Approximate values from a learned model:

| Formula | Symmetry | Case | Theory | Remark | Result |
|---|---|---|---|---|---|
| Sr6PbNb4O18 | R-3m | Nb on Pb's site | ML-HSE | further charges may be stable | transition level above valence band (+1/0) 3.62 eV |
| Ru2TmGa | Fm-3m | (111) surface | ML-r²SCAN | - | surface energy 1.72 J/m² |
| hexagonal close-packed Os | - | isolated Ba solute atom | ML-r²SCAN | - | heat of solution from its element 6.90 eV |
| non-crystalline (Ga2O3)0.455(In2O3)0.182(Al2O3)0.182(HfO2)0.182 | - | - | ML-r²SCAN | a learned potential made the glass | static dielectric constant 12.5 |
| ScS(100) [Fm-3m]/AlP(110) [F-43m] interface | - | - | ML-r2SCAN+rVV10 with HSE06 band edges | this method failed a lab check | electron barrier 0.72 eV |
| (110) LaAsSe3 surface | Pnma | - | ML-r²SCAN | - | surface energy 0.33 J/m² |
| SrCa2SbO6 | P1 | - | ML-HSE | - | electronic permittivity 3.64 |
| La2Cu3GaGe4 | P-4m2 | (101) surface | ML-r²SCAN | - | work function 3.22 eV |
| Ga12O17 | P63/mmc | - | ML-HSE | - | predicted band gap 3.63 eV |
| BiSc0.25Al0.75O3/CaSn0.25Hf0.75O3 heterostructure on a (001) NdGaO3 substrate | - | - | an ML model of a dielectric-dependent hybrid + spin-orbit coupling | this method failed a lab check | electron barrier from the first layer into the second 2.49 eV |
| Sr2Si | Pnma | interstitial Sr | ML-r2SCAN with HSE06 band edges | further charges may be stable | transition level above valence band (+1/0) 0.81 eV |
| Sr2GeAs2 | P42/mbc | - | ML-r²SCAN | - | formation energy -1.00 eV per atom |